According to ML-DD-r2SCANH with spin-orbit coupling, Ti2Si3O10 [Cmmm] has a predicted E_gap of 4.70 eV.
At the ML-DFT-r2SCAN level, the (11-20) facet of Be5Si3 [P6_3/mcm] shows an energy of adsorption of H2O (r²SCAN meta-GGA) of -0.84 eV.